{"formula": "amorphous Ni59W31B10", "xc": "ML-DFT (r2SCAN)", "remark": "a learned potential made the glass", "mass density (ρ) [g/cm3]": 13.2}
{"formula": "amorphous (Ta2O5)0.533(Nb2O5)0.336(GeO2)0.131", "xc": "ML-r²SCAN+rVV10", "remark": "a learned potential made the glass", "mass density (ρ) [g/cm3]": 6.0}